These calculated values have been blurred a little, so none is exact.

Based on approximate HSE06+SOC, the valence band offset of the first layer with respect to the second layer for GaAs/AlAs on AlAs0.8125P0.1875(001) is estimated at 0.9 eV.
Q: What is the approximate r²SCAN upper-bound estimate of the (0 1 0) in-plane migration energy barrier for Hf migration by the interstitial mechanism in ZrO2 (P21/c, monoclinic, charge +4)? A: about 2.31 eV.
For vacancy-mediated Ag diffusion on the Ti sublattice in rock-salt titanium(III) nitride (Fm-3m, #225), approximate r²SCAN gives the highest transition state energy for dopant hopping as 0.20 eV.
Applied to diffusion of interstitial C in α-quartz silicon(IV) oxide (P3221, #154, charge state 0) (remark: The r2SCAN search in 72 sites also met a path whose top is at only about 2.5 eV; The lowest form's or the saddle's largest moves, in the smaller cell and then in HSE06, add up to over 0.8 Å, so HSE06's value is less sure), approximate HSE gives the migration barrier in all three dimensions as 3.53 eV.
Our approximate r²SCAN estimate of the highest transition state energy for dopant hopping for vacancy-mediated La diffusion on the In sublattice in bixbyite diindium trioxide (Ia-3, #206, charge state -3) is 1.86 eV.
For the Be_In–O_P complex in zinc-blende indium monophosphide, the (2+/0) thermodynamic transition level above the valence band edge at the approximate HSE level of theory is 0.0 eV.
Property: interface segregation energy with respect to a bulk-like site in Si0.75Ge0.25; system: the Si/Si0.75Ge0.25(001) heterostructure with Zn replacing an interfacial Ge or Si atom (0.83×10¹⁴/cm²) (remark: the alloy is an ordered stand-in); approximate r²SCAN value: about 0.05 eV.
Entry for diffusion of interstitial B in β-gallium sesquioxide (C2/m, #12, charge state +3): approximate HSE migration barrier height along [0 1 0] = about 1.21 eV.
With the approximate HSE functional, the metastable (4+/3+) thermodynamic transition level above the valence band edge for the C_O–V_O complex in alpha-aluminum(III) oxide (R-3c, #167) (remark: C_O–v_O(+4) may not be converged) works out to about 2.8 eV.
Checked the approximate HSE migration barrier in all three dimensions for diffusion of interstitial Au in zinc-blende gallium(III) antimonide (F-43m, #216, charge state +1) and got 0.1 eV.
As for Zn in place of Al or Ga at the interface of Al0.25Ga0.75N on GaN(0001) (2.85×10¹⁴ per cm²), the interface segregation energy with respect to a bulk-like site in GaN with approximate HSE comes out at 0.05 eV.
Approximate r²SCAN+rVV10 with HSE06 band edges valence band offset of the bottom layer with respect to the top layer for monolayer MoSeS stacked on monolayer SnSe2 (remark: this method failed a lab check: barrier for holes): about -0.17 eV.
Result for La migration by the interstitial mechanism in Al2O3 (C2/m, θ-phase, charge +3), approximate r²SCAN level, Em (3D, upper bound): 3.39 eV.
